HfRh/GaAs(001)
functional: ML-r2SCAN with HSE06 band edges
remark: this method failed a lab check
electron barrier height: 0.5 eV

Ru2P on Si(001), with segregated C
functional: ML-r2SCAN with HSE06 band edges
remark: this method failed a lab check
electron barrier height: 0.6 eV

Ni₃Sn₄/Si(111), with B segregation
functional: ML-r2SCAN with HSE06 band edges
remark: this method failed a lab check
electron barrier height: 0.7 eV

MoRh₃/AlN(0001̄)
functional: ML-r2SCAN with HSE06 band edges
remark: this method failed a lab check
electron barrier height: 2.6 eV

Zr₃In/GaSb(001)
functional: ML-r2SCAN with HSE06 band edges
remark: this method failed a lab check
electron barrier height: 0.3 eV

Ti₂Ga/diamond(001)
functional: ML-r2SCAN with HSE06 band edges
remark: this method failed a lab check
electron barrier height: 3.7 eV

TiB₂/AlGaN₂(0001)
functional: ML-r2SCAN with HSE06 band edges
remark: this method failed a lab check
electron barrier height: 2.4 eV

ScAg/ZnO(101̄0)
functional: ML-r2SCAN with HSE06 band edges
remark: this method failed a lab check
electron barrier height: -0.3 eV

TaPd₃/ZnO(0001̄)
functional: ML-r2SCAN with HSE06 band edges
remark: this method failed a lab check
electron barrier height: 0.5 eV

IrTe2 on β-Ga2O3(001)
functional: ML-r2SCAN with HSE06 band edges
remark: this method failed a lab check
electron barrier height: 1.2 eV

Pt3Sn on Si(111)
functional: ML-r2SCAN with HSE06 band edges
remark: this method failed a lab check
electron barrier height: 0.7 eV

Fe₂As/6H-SiC(0001̄)
functional: ML-r2SCAN with HSE06 band edges
remark: this method failed a lab check
electron barrier height: 1.2 eV